Output of a DFT surrogate for real and hypothetical materials (not first-principles results).

Mg$_{3}$MnSe$_{4}$ (P$\bar{4}$3m), temp. 300 K | ML-r2SCAN | isotopically pure lattice thermal conductivity: 16.6 W/(m K)
LiSmMo$_{2}$O$_{8}$ (P2/c) | ML-r2SCAN | mean lattice thermal conductivity with one isotope of each element at 300 K by the Boltzmann equation in r2SCAN: 1.42 W/(m K)
Cs$_{3}$AsTe$_{3}$ (R3m) | ML-r²SCAN+rVV10 | mean lattice thermal conductivity with one isotope of each element at 300 K by the Boltzmann equation in r2SCAN: 0.291 W/(m K)
KV(NbO$_{4}$)$_{2}$ (R$\bar{3}$), temp. 300 K | ML-r2SCAN | isotopically pure lattice thermal conductivity: 1.56 W/(m K)
Cs$_{2}$Cu$_{2}$ThS$_{4}$ (C2/m), temp. 300 K | ML-r2SCAN | isotopically pure lattice thermal conductivity: 1.36 W/(m K)
MnCuP (R$\bar{3}$m), temp. 300 K | ML-r2SCAN | isotopically pure lattice thermal conductivity: 2.77 W/(m K)
TlW$_{2}$O$_{6}$F (C2) | ML-r2SCAN | mean lattice thermal conductivity with one isotope of each element at 300 K by the Boltzmann equation in r2SCAN: 1.43 W/(m K)
SrB$_{2}$N$_{8}$ (C2/c), temperature: 300 | ML-r2SCAN | mean lattice thermal conductivity with one isotope of each element at 300 K by the Boltzmann equation in r2SCAN: 2.51 W/(m K)
RaCaTi2O6 (Pmc21), at 300 K | ML-r2SCAN | isotopically pure lattice thermal conductivity: 2.93 W/(m K)
ScNbO$_{3}$ (Cc), temp. 300 K | ML-r2SCAN | isotopically pure lattice thermal conductivity: 14.6 W/(m K)
Li$_{3}$Ca$_{2}$Nb$_{7}$TeO$_{24}$ (P$\bar{1}$), temp. 300 K | ML-r2SCAN | isotopically pure lattice thermal conductivity: 2.21 W/(m K)
CoF$_{3}$ (R$\bar{3}$c), temp. 300 K | ML-r²SCAN+U | isotopically pure lattice thermal conductivity: 15.4 W/(m K)
Na$_{2}$Zn(SeO$_{4}$)$_{2}$·2H$_{2}$O (P$\bar{1}$), temp. 300 K | ML-r2SCAN | isotopically pure lattice thermal conductivity: 1.73 W/(m K)
InGaP$_{2}$S$_{8}$ (P222), temp. 300 K | ML-r²SCAN+rVV10 | isotopically pure lattice thermal conductivity: 1.42 W/(m K)
NdFe6SiS3O8 (Cm), at 300 K | ML-r²SCAN+U | isotopically pure lattice thermal conductivity: 2.23 W/(m K)
Dy$_{4}$AgGe$_{3}$AuS$_{16}$ (Cmc2$_{1}$), temp. 300 K | ML-r2SCAN | isotopically pure lattice thermal conductivity: 0.81 W/(m K)
Rb3 Sb2 Sm1 (Ibam), temperature: 300 | ML-r²SCAN+rVV10 | mean lattice thermal conductivity with one isotope of each element at 300 K by the Boltzmann equation in r2SCAN: 0.54 W/(m K)
ZnGeTeO$_{6}$ (P312) | ML-r2SCAN | mean lattice thermal conductivity with one isotope of each element at 300 K by the Boltzmann equation in r2SCAN: 7.8 W/(m K)
Ga$_{2}$SSe$_{2}$ (I4$_{1}$md) | ML-r²SCAN+rVV10 | mean lattice thermal conductivity with one isotope of each element at 300 K by the Boltzmann equation in r2SCAN: 3.4 W/(m K)
CaHf(BO$_{3}$)$_{2}$ (Fmmm), temperature: 300 | ML-r2SCAN | mean lattice thermal conductivity with one isotope of each element at 300 K by the Boltzmann equation in r2SCAN: 5.9 W/(m K)
AgHgInS$_{3}$ (Cc), temp. 300 K | ML-r2SCAN | isotopically pure lattice thermal conductivity: 0.44 W/(m K)
Ra$_{2}$TeO$_{5}$ (Pnma), temp. 300 K | ML-r²SCAN+U | isotopically pure lattice thermal conductivity: 1.52 W/(m K)
InGeTaO$_{6}$ (P312), temp. 300 K | ML-r2SCAN | isotopically pure lattice thermal conductivity: 10.8 W/(m K)
TlDyS$_{2}$ (R$\bar{3}$m) | ML-r2SCAN | mean lattice thermal conductivity with one isotope of each element at 300 K by the Boltzmann equation in r2SCAN: 1.85 W/(m K)